Task: estimate the ML-r²SCAN result for V_{Ge}^{0} in Ca5YCu3Ge3 [P2, No. 3] (Ge-rich chemical potentials).
Answer: energy of formation 2.72 eV

Task: estimate the ML-r²SCAN result for V_{N}^{0} in PrNdW2N6 [R3, No. 146] (N-rich chemical potentials).
Answer: energy of formation 1.84 eV

Task: estimate the ML-r²SCAN+rVV10 result for V_{Te}^{0} in Ni6Mg2Sb2Te5 [R-3m, No. 166] (Te-rich chemical potentials).
Answer: energy of formation 2.47 eV

Q: What does ML-r²SCAN+rVV10 give for V_{Te}^{0} in SrLa4Te5 [I4/mmm, No. 139] (Te-rich chemical potentials)?
A: The energy of formation is 4.43 eV.

Task: estimate the ML-r²SCAN result for V_{U}^{0} in Ba2SrUO6 [Fm-3m, No. 225] (U-rich chemical potentials).
Answer: energy of formation 15.82 eV

Q: What does ML-r²SCAN+rVV10 give for V_{Ac}^{0} in Ac3Ag3Bi4 [I-43d, No. 220] (Ac-rich chemical potentials)?
A: The energy of formation is 4.75 eV.

Task: estimate the ML-r²SCAN result for V_{O}^{0} in Ac3O4I [P4/mmm, No. 123] (O-rich chemical potentials).
Answer: energy of formation 6.46 eV

Q: What does ML-r²SCAN give for a neutral S vacancy in CuSCN [R3m] (S-rich)?
A: The energy of formation is 1.55 eV.

Task: estimate the ML-r²SCAN result for V_{S}^{0} in Sr4SiS2 [Cmcm, No. 63] (S-rich chemical potentials).
Answer: energy of formation 5.09 eV

Q: What does ML-r²SCAN give for V_{O}^{0} in cadmium chromite (CdCr2O4) [Fd-3m, No. 227] (O-rich chemical potentials)?
A: The energy of formation is 4.84 eV.

Task: estimate the ML-r²SCAN result for v_{V}^{0} in V3B2 [P4/mbm, No. 127] (V-rich chemical potentials).
Answer: energy of formation 4.38 eV

Q: What does ML-r²SCAN give for V_{Si}^{0} in Ta2SiC [I4/mmm, No. 139] (Si-rich chemical potentials)?
A: The energy of formation is 0.71 eV.